Every entry in this file is a machine-learned estimate of what the listed functional would return, not a calculated or measured result. Some random noise has been added.

Q: What is the estimated DFT-HSE06 capture energy (drop in energy on adding one neutral interstitial to the neutral cluster) for the defect in diamond-cubic Ge (Fd-3m) made by adding a single Ag interstitial to a single MgV defect? A: 2.5 eV.
The estimated DFT-HSE06 cluster binding energy (isolated neutral vacancy and dopants minus the neutral cluster) for the N2Sn2V cluster in diamond-cubic Ge (Fd-3m) is 4.2 eV.
Note that the estimated DFT-HSE06 Eb (neutral pair from neutral constituents, energy released on pairing) for the Au-Al pair (Au_{Si}–Al_{i}) in zinc blende SiGe (ordered alloy phase) is about 2.4 eV.
Applied to substitutional platinum paired with substitutional antimony in diamond-cubic Ge, estimated DFT-HSE06 gives the pairing energy (neutral defects, isolated defects minus complex) as 1.46 eV.
The estimated DFT-HSE06 prediction for the E_bind (> 0 is attractive) for neutral defects of the Au_Si-Sb_Si complex in silicon-I is 1.3 eV.
According to estimated DFT-HSE06, the binding energy (positive if they attract) (between neutral defects) for Au on Si's site next to interstitial Mn in zinc-blende SiGe (F-43m, an ordered alloy) equals 1.53 eV.
The estimated DFT-HSE06 data give the binding energy (positive if they attract) (between neutral defects) for a defect pair of a substitutional arsenic impurity and a substitutional vanadium impurity in Si as about 0.9 eV.
For diamond-cubic Ge (Fd-3m) containing an extra Hf atom between lattice sites attached to a vacant site bordered by two Be in substitutional positions, estimated DFT-HSE06 gives the incremental binding energy (separate cluster and interstitial minus the combined complex, all neutral) as about 2.88 eV.
In the case of a cluster of one B and two As substituted next to a vacancy in diamond-cubic Ge (Fd-3m), the full dissociation energy (cost of separating the cluster into a vacancy and individual dopants, all neutral) from estimated DFT-HSE06 is 3.2 eV.
The value we adopt for the estimated DFT-HSE06 Eb for neutral defects (isolated defects minus complex) of Pt on Ge's site next to interstitial Cr in diamond-cubic Ge (Fd-3m) is about 1.3 eV.
Note that the estimated DFT-HSE06 binding energy of the complex (neutral pair from neutral constituents, positive means attraction) for the (S_i–In_Si) defect complex in diamond cubic Si (Fd-3m, no. 227) is 0.3 eV.
System: substitutional Cr complexed with interstitial Fe in diamond cubic elemental silicon; functional: estimated DFT-HSE06; complex binding energy (neutral defects, positive = bound): 2.26 eV.
For the binding energy Eb (isolated defects minus complex) for neutral defects for N on Ge's site next to interstitial Hf in diamond-cubic Ge (Fd-3m), the estimated DFT-HSE06 value is 2.7 eV.
Modelling interstitial Nb next to interstitial Pt in diamond-cubic Ge (Fd-3m) with estimated DFT-HSE06, one finds that the E_bind (neutral pair from neutral constituents, positive = bound) is 0.86 eV.
[estimated DFT-HSE06] The vacancy-dopant cluster binding energy (amount by which the neutral cluster lies below all its isolated neutral parts) for a dopant-vacancy complex of composition Sn4V in diamond-cubic Ge is 2.3 eV.
